Properties predicted by machine learning for real and hypothetical materials (not first-principles results).

At the ML-r2SCAN level, BaMg2O2 (barium magnesium oxide) in I4/mmm, #139 shows a modulus of rigidity of 30 GPa. At the ML-r2SCAN level, CrTiC in P2/m shows a modulus of rigidity of 122 GPa.